{"formula": "CsGd(SeO₄)₂", "sg": "P3̄", "xc": "ML-r2SCAN shifted to the HSE06 gap", "refractive index at 589 nm (along c)": 1.6}
{"formula": "PbDyRbSe₃", "sg": "Pnma", "xc": "ML-r2SCAN shifted to the HSE06 gap", "refractive index at 589 nm (along c)": 2.8}
{"formula": "KBa₄Sb₃O", "sg": "I4/mcm", "xc": "ML-r2SCAN+rVV10 shifted to the HSE06 gap", "refractive index at 589 nm (along c)": 3.2}
{"formula": "Cs₂Al₂AsPH₂", "sg": "P1̄", "xc": "ML-r2SCAN shifted to the HSE06 gap", "refractive index at 589 nm (along c)": 2.3}
{"formula": "C2H8INS", "sg": "P21/c", "xc": "ML-r2SCAN+rVV10 shifted to the HSE06 gap", "refractive index at 589 nm (along c)": 1.8}
{"formula": "sodium carbodiimide (Na₂CN₂)", "sg": "I4/mmm", "xc": "ML-r2SCAN shifted to the HSE06 gap", "refractive index at 589 nm (along c)": 1.9}
{"formula": "Y₄Tl₂Ga₂Se₅S₅", "sg": "P1̄", "xc": "ML-r2SCAN+rVV10 shifted to the HSE06 gap", "refractive index at 589 nm (along c)": 2.8}
{"formula": "SrZr(PO₄)₂", "sg": "Pnma", "xc": "ML-r2SCAN shifted to the HSE06 gap", "refractive index at 589 nm (along c)": 1.7}